Learned estimates of DFT results for possibly hypothetical materials (not calculations)

ML-r²SCAN+rVV10 run on amorphous lanthanum hafnium aluminum oxide (La0.75Hf0.13Al0.12O1.565) (remark: a learned potential made the glass) finished: mass density ρm = 6.38 g/cm3
ML-r²SCAN+rVV10 run on a-Hf₀.₈₂Al₀.₁₈O₁.₂₇N₀.₄₂ (remark: a learned potential made the glass) finished: mass density ρm = 8.96 g/cm3
ML-r²SCAN+rVV10 run on amorphous Te-Zn-Ge (26 at.% Zn and 9 at.% Ge, balance Te) (remark: a learned potential made the glass) finished: mass density ρm = 5.45 g/cm3
ML-r²SCAN+rVV10 run on amorphous lanthanum niobium oxide (La0.69Nb0.31O1.81) (remark: a learned potential made the glass) finished: mass density ρm = 5.85 g/cm3